Machine-learning estimates, not calculations

Q: What does ML-r2SCAN+rVV10 give for orthorhombic CuTe(001) on top of trigonal CaMg₂Sb₂(0001) (remark: this method failed a lab check: work of separation)?
A: The work of separation W_sep is 0.45 J m-2.

Task: estimate the ML-r2SCAN+rVV10 result for antiperovskite Ti₃AlC(111) on top of rhombohedral InF₃(0001) (remark: this method failed a lab check: work of separation).
Answer: work of separation W_sep 3.17 J m-2

Q: What does ML-r2SCAN+rVV10 give for hexagonal V₂AlC(0001) on top of orthorhombic Ag₃Sn(001)?
A: The work of separation W_sep is 3.45 J m-2.

Task: estimate the ML-r2SCAN+rVV10 result for tetragonal Ir₃Si(001) on top of orthorhombic MoP₂(010).
Answer: work of separation W_sep 3.34 J m-2

Q: What does ML-r2SCAN+rVV10 give for cubic SrHg(100) on top of cubic ZrMo₂(111)?
A: The work of separation W_sep is 2.71 J m-2.

Q: What does ML-r2SCAN+rVV10 give for bcc Nb(110) on top of α-Nd₂S₃(101) (remark: this method failed a lab check: work of separation)?
A: The work of separation W_sep is 1.82 J m-2.

Q: What does ML-r2SCAN+rVV10 give for Im-3m Fe(110) on F-43m CdSe(100) (remark: this method failed a lab check: work of separation)?
A: The work of separation W_sep is 1.91 J m-2.

Task: estimate the ML-r2SCAN+rVV10 result for P-3m1 HfS2(0001) on P-3m1 CaMg2Sb2(0001).
Answer: work of separation W_sep 0.52 J m-2

Q: What does ML-r2SCAN+rVV10 give for fcc Cu(111) on top of layered LiNbO₂(0001) (remark: this method failed a lab check: work of separation)?
A: The work of separation W_sep is 1.06 J m-2.

Task: estimate the ML-r2SCAN+rVV10 result for fcc Pb(111) on top of tetragonal ZnF₂(101) (remark: this method failed a lab check: work of separation).
Answer: work of separation W_sep 0.51 J m-2

Task: estimate the ML-r2SCAN+rVV10 result for PbWO₄(001) with a RuAl(110) overlayer (remark: this method failed a lab check: a work of adhesion's change between two substrates).
Answer: work of separation W_sep 1.13 J m-2

Q: What does ML-r2SCAN+rVV10 give for tetragonal CoPt(001) on top of hexagonal MoN(112̄0)?
A: The work of separation W_sep is 3.92 J m-2.

Task: estimate the ML-r2SCAN+rVV10 result for Pm-3m NiAl(110) on F-43m InAs(110) (remark: this method failed a lab check: work of separation).
Answer: work of separation W_sep 1.32 J m-2

Task: estimate the ML-r2SCAN+rVV10 result for α-MoGe₂(001) on top of cubic SnF₃(111) (remark: this method failed a lab check: work of separation).
Answer: work of separation W_sep 1.36 J m-2

Q: What does ML-r2SCAN+rVV10 give for cubic CoSi₂(110) on top of cubic V₃Si(110)?
A: The work of separation W_sep is 4.56 J m-2.

Q: What does ML-r2SCAN+rVV10 give for Im-3m K(110) on P6/mmm BaAg5(0001)?
A: The work of separation W_sep is 0.94 J m-2.